Estimates, from a fitted model

Update: Rb<sub>2</sub>KMn(CN)<sub>6</sub> ML-estimated highest optical mode frequency is 2300 cm⁻¹.

Update: KP(GeO<sub>3</sub>)<sub>2</sub> (C2/c) ML-estimated highest optical mode frequency is 1200 cm⁻¹.